Estimated by a model fitted to DFT

Task: estimate the ML-r2SCAN+rVV10 result for palladium ditelluride (0001) with a lanthanum monosulfide (100) overlayer.
Answer: ideal work of separation 1.38 J m⁻²

Task: estimate the ML-r2SCAN+rVV10 result for strontium titanate (100) with a LaPd3(100) overlayer (remark: this method failed a lab check: work of separation).
Answer: ideal work of separation 1.62 J m⁻²

Task: estimate the ML-r2SCAN+rVV10 result for titanium monoxide (20-1) with a BaNb4O6(001) overlayer.
Answer: ideal work of separation 2.65 J m⁻²

Q: What does ML-r2SCAN+rVV10 give for dirhodium phosphide (110) with a tin(100) overlayer?
A: The ideal work of separation is 2.15 J m⁻².